Approximate values from a learned model for known or invented materials:

Calculations on LiCoO₂ in P2₁/c with ML-HSE06 yield an electronic dielectric constant of 5.23.
With ML-r²SCAN, we obtain for LiNbO3 in P21 an electronic dielectric constant of 4.63.
Calculations on CdAlSiAs3 in C2221 with ML-HSEsol yield an electronic dielectric constant of 9.8.
Calculations on C₄H₅CdN₃O₆ in P2₁/c with ML-r2SCAN+U and HSE06 yield an electronic dielectric constant of 2.59.
With ML-r²SCAN, we obtain for CdP₂O₆ in P3̄1m a clamped-ion permittivity ε_∞ computed with the r2SCAN functional of 3.28.
Calculations on ordered SrTe₀.₅Se₀.₅ in P4̄m2 with ML-HSE06 yield an electronic dielectric constant of 4.29.
With ML-r²SCAN, we obtain for Ba₂B₆O₁₁ in P1̄ an electronic dielectric constant of 2.71.
Calculations on BeAl₂SnN₄ in I4̄2m with ML-r²SCAN yield a clamped-ion permittivity ε_∞ computed with the r2SCAN functional of 5.03.
Calculations on Ra₄YbErSnRuO₁₂ in Fm3̄m with ML-r2SCANh yield an electronic dielectric constant of 4.99.
Calculations on MgTl₂Zn₂HgTe₄S in P2₁/c with ML-r²SCAN yield an electronic dielectric constant of 8.9.
With ML-r²SCAN, we obtain for Ba₂SO₅ in C2/m an electronic dielectric constant of 2.86.
With ML-HSE06, on the structure from r2SCAN+U, we obtain for Ga₂GeO₅ in Pnnm an electronic dielectric constant of 3.09.
Calculations on CaHgInF₆ in P4₂nm with ML-HSE06 yield an electronic dielectric constant of 2.40.
Calculations on Pr2Ti2O7 in Fd-3m with ML-r²SCAN yield a clamped-ion permittivity ε_∞ computed with the r2SCAN functional of 5.56.
Calculations on Sr₄YScZn₄Co₂O₁₄ in Ima2 with ML-r2SCAN+U and HSE06 yield an electronic dielectric constant of 4.16.
With ML-r²SCAN, we obtain for Ca2Nb3SbO12 in P-62c an electronic dielectric constant of 4.54.
With ML-r²SCAN, we obtain for FrAg₂AuS₂ in C2/m a clamped-ion permittivity ε_∞ computed with the r2SCAN functional of 4.92.
Calculations on SrBe(CO₃)₂ in R3̄ with ML-HSE06 yield an electronic dielectric constant of 2.54.
Calculations on Sr7CoGe6Pt2O24 in P1 with ML-HSE06 yield an electronic dielectric constant of 3.46.
Calculations on Ag₂FeGeS₄ in Pmn2₁ with ML-HSE06 yield an electronic dielectric constant of 6.12.
With ML-HSE06, we obtain for Zr2Sc2Ta4Se3O24 in P21/c an electronic dielectric constant of 3.98.
Calculations on Sr₉HfSn₅O₈ in Pnnm with ML-r2SCAN and r2SCAN+rVV10 yield an electronic dielectric constant of 7.71.
Calculations on CsIO3 in I4cm with ML-PBE0 yield an electronic dielectric constant of 2.89.
With ML-r²SCAN, we obtain for Y₃O₃BrF₂ in P3̄m1 a clamped-ion permittivity ε_∞ computed with the r2SCAN functional of 3.43.